A fitted model's guesses for materials that may not exist (not calculations).

With ML-DFT-r2SCAN, we obtain for BaZnPdTe3 (Ibca, No. 73) a predicted E_g^dir of 0.53 eV.
Calculations on SrPt2Ge2 (P21/m) with ML-DFT-r2SCAN yield a total DOS at the Fermi energy calculated with SOC of 0.405 per eV per atom.
With ML-DFT-r2SCAN, we obtain for Mn4B3As (Cmcm, No. 63) a magnetic moment of 0.001 μB per atom.
With ML-r²SCAN+U, we obtain for Mn2Fe4AgBO11 (Pnma, No. 62) a ΔE to next VB (same spin) of 0.001 eV.
Calculations on NaMgAl2Te4 (Fmm2, No. 42) with ML-r²SCAN+rVV10 yield a universal anisotropy index A^U of 1.24.
With ML-DFT-r2SCAN, we obtain for BaSc3AgP2Ru (P4/nmm, No. 129) a root-mean-square Fermi velocity of 3.82 ×10⁵ m/s.
Calculations on Ni2ZrIn (P4/mmm) with ML-DFT-r2SCAN yield an ε_2 at 3 eV excluding the intraband (Drude) term of 15.3.
With ML-DFT-r2SCAN, we obtain for Li3EuMo6F7 (Cmcm, No. 63) a crystal density of 6.46 g cm⁻³.